A fitted model's guesses for real and hypothetical materials

- Co6Sn2C [P-3m1]: ML-r2SCAN estimated band gap 0.00 eV
- Sn [I41/amd], dilute Ca solute: ML-r2SCAN heat of solution from its element -1.11 eV
- Ti3GaC [Cmcm, No. 63]: ML-r2SCAN (remark: without LO-TO splitting) highest zone-center phonon 633 cm-1
- BaSO4(001)–Mo(110) interface: ML-r²SCAN+rVV10 with HSE06 band edges electron barrier 3.39 eV